Rough figures, taken from calculations and perturbed at random.

Approximate HSE06 with spin–orbit coupling energy change on segregation from the bulk for As_Si at the a-Ti0.50Si0.50/Si contact (sample 7, plane 1, site 3, neighbours: 4 Ti, 2 Si): -1.28 eV.
With approximate r²SCAN (Ansatz, on VASP's structure, force limit: 0.015), the energy change on segregation from the bulk for S_Si in the film at the a-Ti0.50Si0.50/Si interface (wide sample 4, site 1, coordination: 2 Ti, 4 Si) is about -3.06 eV.
As for Sn_Si at the a-Ti0.50Si0.50/Si contact (sample 11, plane 1, site 1, neighbours: 3 Ti, 3 Si), the energy change on segregation from the bulk with approximate HSE06 with spin–orbit coupling comes out at about -0.30 eV.
Within the approximate r²SCAN (VASP, relaxed, k points: 3, spin orbit: False) approximation, the energy change on segregation from the bulk for Sb for Ge in plane 4 (site 6, with 2 Ge and 2 Si as neighbours) at a contact of amorphous Ti0.50(Si,Ge)0.50 on Si0.5Ge0.5, wide sample 6 takes the value about -0.5 eV.
Approximate r²SCAN (Ansatz, on VASP's structure, k points: 4, spin orbit: False) puts the energy change on segregation from the bulk for the phosphorus impurity occupying silicon site 4 in plane 2, surrounded by 4 Si, at an amorphous Pt0.50Si0.50 contact on silicon (sample 2) at about -0.86 eV.
The energy change on segregation from the bulk for the carbon dopant occupying void site 3, next to 1 Ti and 2 Ge atoms, in the amorphous layer of a-Ti0.50(Si,Ge)0.50/Si0.5Ge0.5 contact sample 4, according to approximate r²SCAN (VASP, relaxed), is about -1.17 eV.
For the energy change on segregation from the bulk for the B impurity occupying Si site 4 in atomic plane 2 of an amorphous Ni0.50(Si,Ge)0.50 contact to Si0.5Ge0.5 (sample 4, neighbouring atoms: 1 Ni, 2 Ge and 2 Si), the approximate r²SCAN (VASP, relaxed) value is 0.3 eV.
Entry for P replacing Si in atomic layer 5 of the interface between amorphous Ti0.50(Si,Ge)0.50 and Si0.5Ge0.5 (site 3, coordinated to 4 Si, wide sample 4): approximate r²SCAN (Ansatz, on VASP's structure) energy change on segregation from the bulk = -0.7 eV.
The approximate HSE06 with spin–orbit coupling functional places the energy change on segregation from the bulk for substitutional Se on Si site 1 of plane 3, with 4 Si nearest neighbors, in wide sample 7 of an amorphous Ti0.50Si0.50 contact to Si (remark: the film changed) at about -1.7 eV.
